ML-DFT (r2SCAN) gives the neutral Fe vacancy (VFe) in FeMoO₃ [R3c, No. 161] (Fe-rich) an E_f of 2.2 eV.
ML-r2SCAN+rVV10 gives CsSc₄O₂N₃ [P6₃/mmc, No. 194] a hole effective mass of 1.2 mₑ.
ML-DFT (r2SCAN) predicts that the (001) surface plane of Sc₃YIn₄ [P4/mmm, No. 123] has a work function Φ of 3.6 eV.
ML-hybrid DFT (HSE06) gives Tl₁₂Zn₉PHF₃₂ [P2₁2₁2₁, No. 19] an estimated band-gap energy of 4.1 eV.